Machine-learning estimates, not calculations

A defect pair of gallium-site tin and gallium-site titanium (SnGa–TiGa) in IGZO (P2/m) (ordered alloy) was studied in surrogate HSE06, where its binding energy E$_{b}$ (neutral defects, positive means attraction) equals -0.29 eV.

A defect pair of phosphorus-site fluorine and phosphorus-site sulfur (FP–SP) in zinc blende indium phosphide (F$\bar{4}$3m) was studied in surrogate HSE06, where its binding energy E$_{b}$ (Fermi energy at mid-gap, positive means attraction) equals -0.12 eV.